Machine-learning estimates, not calculations

Compound	Theory	Remark	Ideal work of separation [J/m²]
Be(0001) on N-ended Ti3AlN(001) (antiperovskite structure)	ML-estimated r2SCAN+rVV10	this method has passed no lab check, and failed one on pairs that react	2.8
Pbam PbZrO3(100) on F-43m NdPdBi(110)	ML-estimated r2SCAN+rVV10	-	1.2
CuAl2(110) on top of Ir(110)	ML-estimated r2SCAN+rVV10	-	5.5
Hf5Ge3(10-11) on top of Ni2In3(0001)	ML-estimated r2SCAN+rVV10	-	2.5